Within ML-DD-RSH-CAM, Mg on Ga's site in Ga4Sb3As (P-43m) (remark: further charges may be stable) is found to have a (0/-) thermodynamic transition level above the valence band edge of 0.00 eV.
Within ML-PBEsol+U, cubic Ru₂Lu₂O₇ (#227) (remark: without LO-TO splitting) is found to have a highest Γ-point phonon frequency of 727 cm-1.